A fitted model's guesses for possibly hypothetical materials (not simulated directly)

Q: What does ML-r2SCAN+rVV10 give for GaC4N2H4I3 [P-1, triclinic]?
A: The estimated band gap is 2.4 eV.